formula; space group; method; remark; result
Zn2PdTa2O8; C2/c; ML-r2SCAN+U and HSE06; -; static ε_r 15.9
interface between Bi(0001) and Mo2C(101); -; ML-r2SCAN+rVV10; this method failed a lab check; W_sep 1.73 J/m2